Compound	Space group	System	Theory	Remark	Result
orthorhombic In₄Sb₂Te₃	Imm2, orthorhombic	-	ML-r2SCAN+rVV10	-	effective hole mass 0.39 m_0
monoclinic Ni₇Ir₃	C2/m, monoclinic	-	ML-r2SCAN, quasi-harmonic to first order	-	r²SCAN orientation-averaged coefficient of linear thermal expansion at 300 K 9.4 ppm/K
H2Mn(SeO4)2	C2/c	-	ML-r2SCAN+U	without LO-TO splitting	ω_max(Γ) 3177 cm^-1
tetragonal SrYMgAl	P4mm, tetragonal	-	ML-r2SCAN meta-GGA	-	plasma energy ħω_p 3.13 eV
MgCu₂/Ge (111) contact	-	-	ML-r2SCAN with HSE06 band edges	this method failed a lab check	Schottky barrier height for electrons 0.52 eV
La3Pd7Cu2	R-3m	-	ML-r2SCAN meta-GGA	-	compression modulus 119 GPa
tetragonal Ni₆ZrS₂	I4mm, tetragonal	-	ML-HSE06 hybrid DFT	-	estimated band gap E_g 0.00 eV
orthorhombic Mg₃As	Cmcm, orthorhombic	-	ML-r2SCAN+rVV10	-	estimated band gap E_g 0.00 eV
cubic MgTaCoIr	F4̄3m, cubic	-	ML-r2SCAN, quasi-harmonic to first order	-	r²SCAN orientation-averaged coefficient of linear thermal expansion at 300 K 7.7 ppm/K
RbYSnCl6	P312	-	ML-HSE06 hybrid DFT	-	estimated band gap E_g 4.73 eV
triclinic Ti₃V₃Si₈As₈W₂	P1̄, triclinic	-	ML-r2SCAN meta-GGA	-	estimated band gap E_g 0.00 eV
Cu (111) on a LiCl (110) substrate	-	-	ML-r2SCAN+rVV10 with HSE06 band edges	-	Schottky barrier height for electrons 3.91 eV
Li3Au4	R-3	-	ML-r2SCAN meta-GGA	-	room-temperature resistivity 12.6 μΩ cm
tetragonal Ag₅(PO₄)Te	P4/nmm, tetragonal	-	ML-r2SCAN meta-GGA	without LO-TO splitting	ω_max(Γ) 1012 cm^-1
Al₀.₂₅In₀.₇₅As/AlP₀.₄₃₇₅As₀.₅₆₂₅ interface, pseudomorphic on In₀.₆₂₅Ga₀.₃₇₅P(001)	-	-	ML-HSE06+SOC	this method failed a lab check	conduction band discontinuity ΔE_c (positive if higher in AlAs₀.₅₆₂₅P₀.₄₃₇₅) 0.18 eV
trigonal Zr₃RuCu₂	P3̄m1, trigonal	-	ML-r2SCAN meta-GGA	-	elastic shear modulus 45.8 GPa
monoclinic LaP₃O₉	Cc, monoclinic	(021) facet	ML-r2SCAN meta-GGA	-	valence band maximum below the vacuum level 7.14 eV
Sb4InP3	Pm	(011) surface	an ML model of the study of adsorption in HSE06+D4 (starting from r2SCAN+rVV10's structures)	-	ΔE_S* (HSE06+D4) -0.43 eV
1L-SnSe₂ on an Os (0001) electrode	-	-	ML-r2SCAN+rVV10	-	energy per unit area to separate the interface into unrelaxed slabs 5.05 J m⁻²
Sc3Co6Si2	Im-3m	-	ML-r2SCAN meta-GGA	without LO-TO splitting	ω_max(Γ) 395 cm^-1
tetragonal K₃Ta₆Sn₂SbO₁₀	I4/mmm, tetragonal	(111) facet	ML-r2SCAN meta-GGA	-	E_surf 0.80 J m⁻²
Bi2GeSe4	R-3m	Bi and Ge on each other's sites, charge: 0	ML-r2SCAN+rVV10	-	defect formation energy E_form of a closely spaced antisite pair 0.03 eV
tetragonal Ca₂ThZrN₄	I4̄m2, tetragonal	-	ML-HSE06 hybrid DFT	-	estimated band gap E_g 1.28 eV
Y6FeGe2S14	P3	-	ML-r2SCAN meta-GGA	-	static ε_r 17.0
glassy BaO-TiO₂-Ga₂O₃-SiO₂ (molar ratio 57.3:20.5:8.1:14.1)	-	-	ML-r2SCAN with HSE06's shift	a learned potential made the glass; this method failed a lab check	estimated band gap energy by the Tauc method 4.78 eV
cubic Sr₂ZrMnB₆O₁₅	Fm3̄m, cubic	-	ML-r2SCAN meta-GGA	-	CBM effective mass 9.1 m_0
monoclinic Y₂ZnTiO₆	P2₁/c, monoclinic	substitutional zirconium impurity at the yttrium site, under the most favorable growth conditions for the defect	ML-r2SCAN with HSE06 band edges	further charges may be stable	ΔH_f (E_F = E_VBM + E_g/2) -0.06 eV
triclinic Sr₂Al₁₇Cr₁₂Ga₄Si₃Ag	P1, triclinic	-	ML-r2SCAN meta-GGA	-	compression modulus 84 GPa
SrP2O6	P-31m	Se on O's site	ML-HSE06 hybrid DFT	further charges may be stable	(0/-) thermodynamic transition level above the valence band edge 5.89 eV
triclinic C₉H₉Cl₃	P1̄, triclinic	-	ML-HSE06 hybrid DFT	-	estimated band gap E_g 4.86 eV
cubic MgO₂	-	substitutional titanium impurity at the oxygen site	ML-HSE06 hybrid DFT	further charges may be stable	(+/0) thermodynamic transition level above the valence band edge 2.86 eV
monoclinic Sc₄SbAs₂P	P2/m, monoclinic	-	ML-HSE06 hybrid DFT	-	estimated band gap E_g 0.00 eV